Crystal  Space group  Functional  Result
VRh/CdSe(0001)  -  ML-DFT-r2SCAN  interfacial energy σ 0.60 J/m2
Mo2B2O9  R-3c  ML-DFT-r2SCAN  optical dielectric constant calculated with r2SCAN 4.42